Properties predicted by machine learning for materials that may not exist (not first-principles results):

LaAu6Al4 in P-6m2 / ML-r²SCAN, quasi-harmonic to first order / mean linear thermal expansion coefficient at room temperature from r2SCAN 13.9 ppm/°C
Li4RuSn2 in R-3m / ML-r²SCAN, quasi-harmonic to first order / mean linear thermal expansion coefficient at room temperature from r2SCAN 25.9 ppm/°C
Zn3Fe3CoCuGe16 in P4/mmm / ML-r2SCAN / direction-averaged coefficient of linear thermal expansion (CLTE) at room temperature 13.6 ppm/°C
Sc2Ir in Pmm2 / ML-r2SCAN / direction-averaged coefficient of linear thermal expansion (CLTE) at room temperature 10.0 ppm/°C